formula	space group	case	theory	remark	ε(+/0) − E_v [eV]
InGaO3	P63/mmc, #194	O interstitial (O_i)	ML-r²SCAN with HSE06 band edges	further charges may be stable	1.1